| Crystal | Space group | System | Method | Remark | Result |
|---|---|---|---|---|---|
| Bi | Fm-3m | (211) surface | ML-r2SCAN+rVV10 | - | workfunction 4.18 eV |
| TlGeS2 | Pnma | F on S's site, in the growth that favours it most | ML-r2SCAN+rVV10 with HSE06 band edges | further charges may be stable | formation energy with the Fermi level at midgap 0.58 eV |
| film of C2/m NbAs2(001) on P21/c Ba3As14(001) | - | - | ML-r2SCAN+rVV10 with HSE06 band edges | this method failed a lab check | Schottky barrier height for electrons 0.87 eV |
| I-43d Y2C3(100) on I-42d ZnSnAs2(110) | - | - | ML-r2SCAN+rVV10 | this method failed a lab check | separation work 1.62 J m⁻² |
| beta-beryllium oxide | - | Li_i | ML-r2SCAN with HSE06 band edges | further charges may be stable | (+1/0) defect level above the top of the valence band 8.12 eV |
| Cr(OH)F | P212121, orthorhombic | - | ML-r2SCAN+U and HSE06 | - | static εr 6.48 |
| β-Ga0.75Al1.25O3/β-Al1.25In0.25Ga0.5O3, coherently strained to (001)-oriented β-Al0.25Ga1.75O3 | - | - | an ML model of a dielectric-dependent hybrid with spin–orbit coupling | this method failed a lab check | barrier height for electrons going from β-Al1.25Ga0.75O3 to β-Al1.25In0.25Ga0.5O3 -0.46 eV |
| Sr2Ir3As4 | Fmmm | - | ML-r2SCAN | - | Drude plasma energy ħΩ_p 2.37 eV |